Machine-learning estimates, not calculations

We ran ML-estimated HSE06 on Sr on Ga's site next to interstitial H in zinc-blende GaP (remark: shallow levels aren't counted) and found that its transition level above valence band (0/-2) is 1.92 eV.
When Nb migration by the vacancy mechanism in La2O3 (P-3m1) (hexagonal, on La's site, paired with a vacancy of La, charge -1) is calculated with surrogate r2SCAN, the hopping barrier for long-range diffusion is 2.07 eV.
When a single N interstitial next to a single Nb atom replacing Al in wurtzite AlN (P63mc) is calculated with ML-HSE06 (remark: shallow levels aren't counted), the position of the +1/0 level above the VBM is 3.71 eV.
We ran surrogate HSE06 on the Cu_i defect as a nearest neighbour of C occupying one Ge site in diamond-cubic Ge (Fd-3m) and found that its charge-conserving binding energy for C_Ge(0) + Cu_i(+1) → C_Ge–Cu_i(+1) is 0.03 eV.